{"formula": "Lu(H₂PO₄)₂·2H₂O", "sg": "P2₁/c", "xc": "ML-r²SCAN+U+rVV10", "remark": "without LO-TO splitting", "maximum zone-center phonon frequency (no LO-TO splitting) [cm⁻¹]": 3755}
{"formula": "SnMgSr", "sg": "P6₃mc", "case": "neutral vacancy on the Mg sublattice, Mg-rich", "xc": "ML-DFT (r2SCAN)", "defect formation enthalpy ΔHf [eV]": 1.2}
{"formula": "amorphous SiO₂/HfO₂ with a mixed-oxide dipole layer (50% Sc, 50% Y)", "xc": "ML-DFT (r2SCAN)", "remark": "a learned potential made the glass; this method failed a lab check; the HfO2 is largely crystalline", "gate threshold voltage shift [V]": -0.26}
{"formula": "WMo₂O₆", "sg": "Aea2", "case": "(100) surface, from the bulk band edges", "xc": "ML-hybrid DFT (HSE06)", "ionization energy [eV]": 5.7}
{"formula": "AgYSb₂", "sg": "P4/nmm", "xc": "ML-PBEsol + spin-orbit coupling", "electrical resistivity at 300 K [uOhm cm]": 22}
{"formula": "Fm3̄m Pd(111) deposited on R3̄m NaInSe₂(112̄0), coincidence cell 2", "xc": "ML-r²SCAN+rVV10 with HSE06 band edges", "remark": "this method failed a lab check", "n-SBH [eV]": 0.2}
{"formula": "VMgSeF₅", "sg": "P1̄", "xc": "ML-r²SCAN+U", "elastic shear modulus [GPa]": 17}
{"formula": "In₂Ca₂S₅", "sg": "P3̄m1", "xc": "ML-DD-RSH-CAM with spin-orbit coupling", "predicted band-gap energy [eV]": 2.3}
{"formula": "Sr₇Co", "sg": "Fm3̄m", "case": "(110) surface", "xc": "ML-DFT (r2SCAN)", "E_vac − EF [eV]": 2.6}
{"formula": "amorphous Mg50As50 oxide", "xc": "an ML model of a learned potential", "mass density (ρ) [g/cm³]": 3.5}
{"formula": "CdK₂F₄", "sg": "Pbam", "case": "(201) surface", "xc": "ML-DFT (r2SCAN)", "E_surf [J/m²]": 0.4}
{"formula": "amorphous Si₀.₄₁Al₀.₃₆La₀.₂₃O₁.₇₁", "xc": "ML-r²SCAN+rVV10", "remark": "a learned potential made the glass", "formation energy relative to the pure elements [eV atom⁻¹]": -3.3}
{"formula": "monolayer ZrS2 on ZrSiTe", "xc": "ML-r²SCAN+rVV10 with HSE06 band edges", "remark": "this method failed a lab check", "n-SBH [eV]": 0.3}
{"formula": "R3̄m KLaS₂(101̄4) with a Fm3̄m TiN(100) overlayer", "xc": "ML-r²SCAN+rVV10", "remark": "this method failed a lab check", "work of separation W_sep [J/m²]": 0.7}
{"formula": "AlN(101̄0) with a MoIr overlayer", "xc": "ML-DFT (r2SCAN)", "interfacial energy [J/m²]": 2.9}
{"formula": "W₂TaBiO₁₀", "sg": "Amm2", "xc": "ML-DFT (r2SCAN)", "ion-clamped dielectric constant": 5.3}